Machine-learning estimates, not calculations

tetragonal YB4 (001) on top of CsCl-type SmRh (100) by surrogate r2SCAN+rVV10 -> ideal work of separation 4.56 J m-2
hexagonal Mg (0001) on top of β′-NbRu (111) by surrogate r2SCAN+rVV10 -> ideal work of separation 3.12 J m-2
hexagonal SrAg5 (0001) on top of CrB-type NiB (111) by surrogate r2SCAN+rVV10 -> ideal work of separation 2.31 J m-2
Ca (001)–Y-terminated YB2 (11−21) (aluminium diboride type) interface by surrogate r2SCAN+rVV10 (remark: this method has passed no lab check, and failed one on pairs that react) -> ideal work of separation 1.25 J m-2
P63/mmc MgMoN2(10-12) on R-3m Al4C3(0001) by surrogate r2SCAN+rVV10 -> ideal work of separation 1.28 J m-2
cubic Rb2S (110) on top of half-Heusler YNiSb (110) by surrogate r2SCAN+rVV10 -> ideal work of separation 0.97 J m-2
cubic La2Hf2O7 (110) on top of tetragonal Ba2CaWO6 (112) by surrogate r2SCAN+rVV10 -> ideal work of separation 1 J m-2
L21 Co2FeAl (110) on top of hexagonal Hf (0001) by surrogate r2SCAN+rVV10 -> ideal work of separation 4.42 J m-2
hexagonal TaB2 (10-12) on top of monoclinic Ba2Bi2O5 (100) by surrogate r2SCAN+rVV10 (remark: this method failed a lab check: work of separation) -> ideal work of separation 1.94 J m-2
tetragonal NbP (101) on top of cubic Fe (111) by surrogate r2SCAN+rVV10 -> ideal work of separation 3.99 J m-2
V (110)–TaN (11−20) (ε-TaN structure) interface by surrogate r2SCAN+rVV10 (remark: this method has passed no lab check, and failed one on pairs that react) -> ideal work of separation 4.7 J m-2
R-3m Ti8C5(01-12) on Pm-3m RbCaF3(100) by surrogate r2SCAN+rVV10 (remark: this method failed a lab check: work of separation) -> ideal work of separation 1.34 J m-2
fcc Al (111) on top of monoclinic Nb2Se3 (10-1) by surrogate r2SCAN+rVV10 -> ideal work of separation 0.68 J m-2
P63/mmc C(0001) on Pm-3m TiRu(111) by surrogate r2SCAN+rVV10 -> ideal work of separation 1.45 J m-2
fcc Cu (110) on top of monoclinic TiS3 (001) by surrogate r2SCAN+rVV10 (remark: this method failed a lab check: work of separation) -> ideal work of separation 1.49 J m-2
Pm-3m NdZn(100) on R-3m NaYS2(10-14) by surrogate r2SCAN+rVV10 (remark: this method failed a lab check: work of separation) -> ideal work of separation 1.05 J m-2
cubic LiCl (100) on top of orthorhombic SrCO3 (101) by surrogate r2SCAN+rVV10 -> ideal work of separation 0.39 J m-2
TiN (001)–TiC (001) (rock salt type) interface by surrogate r2SCAN+rVV10 (remark: this method has passed no lab check, and failed one on pairs that react) -> ideal work of separation 1.36 J m-2
A15 Nb3Te (110) on top of orthorhombic BiVO4 (010) by surrogate r2SCAN+rVV10 (remark: this method failed a lab check: work of separation) -> ideal work of separation 2.69 J m-2
hexagonal ScAl3C3 (0001) on top of cubic ZnSe (100) by surrogate r2SCAN+rVV10 -> ideal work of separation 2.37 J m-2
cubic Ni3Ge (110) on top of trigonal AgScSe2 (10-10) by surrogate r2SCAN+rVV10 (remark: this method failed a lab check: work of separation) -> ideal work of separation 2.26 J m-2
cubic YH2 (111) on top of orthorhombic BaSiO3 (001) by surrogate r2SCAN+rVV10 (remark: this method failed a lab check: work of separation) -> ideal work of separation 0.54 J m-2
β-Mo2N (001) on top of hexagonal C (0001) by surrogate r2SCAN+rVV10 -> ideal work of separation 0.75 J m-2
Pb(111) on PtSi(210) (MnP structure) by surrogate r2SCAN+rVV10 (remark: this method has passed no lab check, and failed one on pairs that react) -> ideal work of separation 1.35 J m-2
cubic ZrIr3 (111) on top of orthorhombic AlInN2 (010) [wurtzite (10-10)] by surrogate r2SCAN+rVV10 (remark: this method failed a lab check: work of separation) -> ideal work of separation 2.73 J m-2
hcp Os (0001) on top of rhombohedral KDyS2 (10-14) by surrogate r2SCAN+rVV10 (remark: this method failed a lab check: work of separation) -> ideal work of separation 1.43 J m-2
orthorhombic Ir2Si (001) on top of tetragonal VNi3 (112) by surrogate r2SCAN+rVV10 -> ideal work of separation 4.35 J m-2
Ba (110)–N-terminated TaN (10−12) (tungsten carbide structure) interface by surrogate r2SCAN+rVV10 (remark: this method has passed no lab check, and failed one on pairs that react) -> ideal work of separation 2.23 J m-2
zinc-blende ZnTe (110) on top of tetragonal Cu2ZnGeS4 (110) by surrogate r2SCAN+rVV10 -> ideal work of separation 0.66 J m-2
MAX-phase Zr2InN (10-10) on top of ε-GaSe (0001) by surrogate r2SCAN+rVV10 (remark: this method failed a lab check: work of separation) -> ideal work of separation 0.62 J m-2
rhombohedral RbTbSe2 (0001) on top of hexagonal BaAgSb (0001) by surrogate r2SCAN+rVV10 -> ideal work of separation 0.87 J m-2
Fd-3m LaRh2(100) on I-42d AgGaS2(101) by surrogate r2SCAN+rVV10 (remark: this method failed a lab check: work of separation) -> ideal work of separation 2.37 J m-2